Estimates, from a fitted model

Columns: ML-estimated bulk modulus [GPa]; ML-estimated thermal conductivity [W m⁻¹ K⁻¹]; ML-estimated Debye temperature [kelvin]; ML-estimated formation enthalpy [eV/atom]
NNbO2Zn | 188 3.3 460 -1.84
indium oxide InO | 93 21 270 -1.59
NbB4 | 259 71 880 -0.48
Ba5Tm8Co4O21 | 132 1.8 360 -3.16
zinc tungsten sulfide ZnW2S4 | 120 6.1 320 -0.78
CoFe(AsO4)2 | 93 4.7 440 -1.48
praseodymium ruthenium silicide PrRu4Si12 | 170 6.1 540 -0.48
intermetallic AlCr3 | 145 17 580 -0.15
nickel zinc oxide Ni0.19Zn0.81O | 165 7.4 470 -1.69
intermetallic CuPb | 65 50 180 0.04
PrAgTeSe | 51 0.8 190 -1.27
Na3V3Bi2O12 | 50 1.5 320 -2.12
AsClO | 13.8 2.0 190 -1.09
intermetallic YbFe2Al9 | 107 4.0 460 -0.31
vanadium copper sulfide VCuS2 | 96 1.7 320 -0.84
YbRh2B2 (I4/mmm) | 191 15 320 -0.71
Zn10CoSi8Rh18 | 205 41 400 -0.71
Cs3AsSe3 | 13.3 0.52 120 -1.10
strontium carbide Sr2C | 32.3 3.3 220 -0.01
Ba4CdH6C4 | 32.6 1.7 230 -0.32
strontium chromium oxide Sr12Cr14O33 | 126 3.6 460 -2.70
Cd0.87Fe0.13Se | 52 2.0 180 -0.65
intermetallic Fe0.04Co0.96 | 185 100 450 0.01
La3Co3P12Ru4 | 127 5.3 410 -0.89
gadolinium barium oxide Gd2BaO4 | 106 1.8 350 -3.56
CaH2WO5 | 54 2.2 340 -2.15
copper osmium fluoride CuOsF6 | 26.0 2.3 220 -1.76
aluminum mercury oxide Al2HgO4 | 178 4.6 410 -2.58
NbSr2PrO6 | 130 1.7 410 -3.33
aluminum copper bromide AlCuBr2 | 23.0 1.6 170 -0.82
B0.6C0.4N | 63 40 680 -0.55
titanium cadmium nitride Ti7CdN10 | 220 6.0 640 -1.42